# Machine-learning estimates for known or invented materials

When hexagonal sodium iodide (NaI) (space group P6_3mc) is calculated with ML-DFT (r2SCAN), the r2SCAN electronic dielectric constant is 2.70.
When amorphous Si47Sr41Ta12 oxynitride with 11% N is calculated with ML-DFT (r2SCAN) (remark: a learned potential made the glass), the predicted band gap (tail states included) is 3.57 eV.